Neural-network predictions for real and hypothetical materials (not calculations):

Task: estimate the ML-DFT-r2SCAN result for crystalline Ti3ScN4 deposited on amorphous Al2O3, with 2 interfacial O atoms per nm² (remark: a learned potential made the glass; this method failed a lab check).
Answer: effective work function 4.40 eV

Task: estimate the ML-DFT-r2SCAN result for Ag3Cd deposited on amorphous SiO2 (remark: a learned potential made the glass; this method failed a lab check).
Answer: effective work function 3.89 eV